# Properties predicted by machine learning for materials that may not exist

| crystal | symmetry | case | functional | remark | result |
|---|---|---|---|---|---|
| a-In25.4Ba12.1Si4.2O58.4 | - | - | ML-r2SCAN with HSE06's shift | a learned potential made the glass; this method failed a lab check | estimated Tauc gap 2.79 eV |
| aluminum nitride (000-1)/scandium antimonide interface | - | - | ML-r2SCAN with HSE06 band edges | this method failed a lab check | electron barrier 2.10 eV |
| NaCs2AsO4 | P21/m, No. 11 | - | ML-r2SCAN meta-GGA | without LO-TO splitting | highest zone-center phonon 809 cm-1 |
| AlAsP (93.75% P)/SiGe (18.75% Ge) heterojunction, coherently strained to (001)-oriented GaAs | - | - | ML-HSE06 + spin-orbit coupling | this method failed a lab check | hole barrier from the first layer into the second -0.86 eV |
| NiLiSi | P4/nmm, No. 129 | (001) facet | ML-r2SCAN meta-GGA | - | work function 2.98 eV |
| Lu6Zn2PdC9 | P4/nmm | - | ML-r2SCAN meta-GGA | - | plasma frequency 2.82 eV |
| AlGaP (75% Al)/GaAsSb (18.75% Sb) heterojunction, coherently strained to (001)-oriented GaP | - | - | ML-HSE06 + spin-orbit coupling | this method failed a lab check | electron barrier from the first layer into the second 0.27 eV |
| ZnSr2Si3F18 | P2/m, No. 10 | - | ML-r2SCAN meta-GGA | - | shear modulus 26.3 GPa |
| CuLaSrN2 | Cmmm, No. 65 | La/N site exchange, charge: 0 | ML-r2SCAN meta-GGA | - | energy to exchange two nearby atoms 7.64 eV |
| I4mm Pb2ZrTiO6(110) [perovskite (100)] on R3m InSe(0001) | - | - | ML-r2SCAN+rVV10 | this method failed a lab check | work of separation 0.38 J/m² |
| silicon–a-Ca2Y2O5 interface | - | - | ML-r2SCAN with hybrid band edges | a learned potential made the glass; this method failed a lab check | electron barrier 1.41 eV |
| a-ZrAsTe (atomic ratio Zr:As:Te = 13:39:48) | - | - | ML-r2SCAN+rVV10 | a learned potential made the glass | Young's modulus 23.7 GPa |
| TiLi8O6 | R-3, No. 148 | Nb-for-Ti substitution | ML-HSE06 hybrid DFT | further charges may be stable | transition level above valence band (0/-1) 4.97 eV |
| In2Ir3Ga2 | R-3m, No. 166 | - | ML-r2SCAN meta-GGA | - | estimated band gap 0.00 eV |
| Sb5Ge | Cmmm, No. 65 | - | ML-r2SCAN meta-GGA | without LO-TO splitting | highest zone-center phonon 166 cm-1 |
| Sn2SrBa | Cmcm, No. 63 | - | ML-r2SCAN meta-GGA | - | formation energy -0.78 eV/atom |